Predictions of a model fitted to DFT for real and hypothetical materials.

| formula | symmetry | functional | elastic constant (C11) [GPa] |
|---|---|---|---|
| hexagonal Ti5Ge3N | P63/mcm | ML-DFT (r2SCAN) | 325 |
| orthorhombic Mn3PtB4 | Pmmm | ML-DFT (r2SCAN) | 364 |
| monoclinic Ba2Ru3O8 | C2/m | ML-DFT (r2SCAN) | 151 |
| hexagonal MgMn4AlC2 | P-6m2 | ML-DFT (r2SCAN) | 264 |